Machine-learning estimates, not calculations

1. rutile SnO$_2$, defect pair of substitutional indium on the tin site and substitutional indium on the tin site: ML-predicted HSE06 (remark: shallow levels aren't counted) transition level above valence band (0/-1) 0.92 eV
2. 4H-SiC in P63mc, Fe on C's site next to Ge on Si's site: surrogate HSE06 (remark: shallow levels aren't counted) transition level above valence band (+2/+1) 0.82 eV